Machine-learning estimates, not calculations

According to estimated r²SCAN+rVV10, the BaZnF₄(010)/NdPdBi(110) interface has an ideal work of separation of 0.8 J/m².

According to estimated r²SCAN+rVV10, the Tm₂O₂S(01-11)/Nb₂O₅(100) interface has an ideal work of separation of 1.1 J/m².

At the estimated r²SCAN+rVV10 level, Im-3m Cr(111) on P63/mmc Sr(10-10) shows an ideal work of separation of 1.9 J/m².

At the estimated r²SCAN+rVV10 level, the V₈N(100)/TiW(100) [bcc (100)] interface shows an ideal work of separation of 4.8 J/m².

According to estimated r²SCAN+rVV10, the PtSb(10-11)/Pd(110) interface has an ideal work of separation of 3.3 J/m².

At the estimated r²SCAN+rVV10 level, the YB₆(110)/orthorhombic perovskite BaTiO₃(010) interface (remark: this method failed a lab check: work of separation) shows an ideal work of separation of 2 J/m².

According to estimated r²SCAN+rVV10, the BAs(111)A/CaH₂(001) interface has an ideal work of separation of 2.1 J/m².

At the estimated r²SCAN+rVV10 level, Fm-3m Al(111) on Pbam Pb3O4(100) (remark: this method failed a lab check: work of separation) shows an ideal work of separation of 3.2 J/m².

According to estimated r²SCAN+rVV10, the K₂PtCl₄(001)/PbSe(100) interface has an ideal work of separation of 0.2 J/m².

At the estimated r²SCAN+rVV10 level, Pm-3m Ti3InN(100) on P-3m1 TiSe2(0001) shows an ideal work of separation of 1.7 J/m².

According to estimated r²SCAN+rVV10, I41md TaAs(001) on P63/mmc Ti(10-10) has an ideal work of separation of 4.9 J/m².

At the estimated r²SCAN+rVV10 level, the Y₅Ge₃(10-10)/PtSn(10-11) interface shows an ideal work of separation of 3.2 J/m².

According to estimated r²SCAN+rVV10, the MoSi₂(001)/LiNbO₃(11-20) interface (remark: this method failed a lab check: work of separation) has an ideal work of separation of 1.7 J/m².

According to estimated r²SCAN+rVV10, I4/mmm Dy2O2Te(103) on P-421m BaTe3(100) has an ideal work of separation of 0.4 J/m².

According to estimated r²SCAN+rVV10, the Ti₂O₃(11-20)/CaTe(100) interface (remark: this method failed a lab check: work of separation) has an ideal work of separation of 1.1 J/m².

According to estimated r²SCAN+rVV10, the Mg(10-11)/MgAu(100) interface has an ideal work of separation of 2.4 J/m².

According to estimated r²SCAN+rVV10, the LaSn₃(110)/Rb₂Te(110) interface (remark: this method failed a lab check: work of separation) has an ideal work of separation of 0.5 J/m².

At the estimated r²SCAN+rVV10 level, Fm-3m Ca(110) on Pm-3m CuAu3(110) shows an ideal work of separation of 3.4 J/m².

According to estimated r²SCAN+rVV10, the As(0001)/SrAgP(0001) interface (remark: this method failed a lab check: work of separation) has an ideal work of separation of 0.7 J/m².

At the estimated r²SCAN+rVV10 level, the KBr(100)/BaHfN₂(001) interface shows an ideal work of separation of 0.3 J/m².

According to estimated r²SCAN+rVV10, the Zr-ended orthorhombic perovskite-type SrZrO₃(010)/Pd(111) interface (remark: this method failed a lab check: a work of adhesion's change between two substrates) has an ideal work of separation of 1.4 J/m².

At the estimated r²SCAN+rVV10 level, the MgAu(100)/polar orthorhombic ZrO₂(100) interface (remark: this method failed a lab check: work of separation) shows an ideal work of separation of 1.5 J/m².

At the estimated r²SCAN+rVV10 level, the Cu(111)/K₂PtCl₄(001) interface (remark: this method failed a lab check: work of separation) shows an ideal work of separation of 0.2 J/m².

According to estimated r²SCAN+rVV10, the SiC(110) (zinc blende type)/Co(0001) interface (remark: this method failed its lab check) has an ideal work of separation of 3.5 J/m².